Q: What does ML-r2SCAN meta-GGA give for the Zr2MnK2S6 (20-1) surface in C2/m, no. 12?
A: The valence band maximum below the vacuum level is 3.87 eV.

Task: estimate the ML-r2SCAN+rVV10 result for the HgAg2GeSe3S (010) surface in Pmn2_1, no. 31.
Answer: valence band maximum below the vacuum level 5.43 eV